Values estimated by a neural network for real and hypothetical materials (not calculations):

V₂InC (Cmcm) / ML-r²SCAN / interband ε2 (2 eV) 22